ML-DFT-HSE06 predicts that monoclinic C₁₀I₁₀ClNO₄ in No. 11 has a predicted band gap Eg of 2.6 eV. ML-DFT-r2SCAN predicts that trigonal Sr₃NdTa₂O₉ in No. 164 has an incompressibility of 152 GPa.